Estimates, from a fitted model

compound | ML-estimated melting point T_m [K]
CuCa (P3, no. 143) | 830
HoSiNi | 1792
AuK | 895
NdCo0.9V0.1O2.992 | 1948
MgCu2SnSe4 | 1113
Ca2NiRe2CO12 | 1255
I2O7 | 465
PrBr2 | 1071
Cd3Li6Si3As2S15 | 1049
LuHg2 | 1307
InBr3Cl6 (C2/c, no. 15) | 309
HfSSe | 1685
KTl | 659
Y2Pd | 1339
BaCeAgSe3 | 1529
Sr3.996Eu0.004Al14S25 | 1502